Machine-learning estimates, not calculations

{"compound": "m-HfO2", "system": "N_O-N_i pair", "method": "estimated HSE06", "association energy for N_O(-1) + N_i(-1) → N_O–N_i(-2) [eV]": -0.09}
{"compound": "wurtzite GaN", "system": "Be_Ga-Ga_i complex", "method": "ML-estimated HSE06", "binding energy associated with Be_Ga(-1) + Ga_i(+1) → Be_Ga–Ga_i(0) [eV]": 2.3}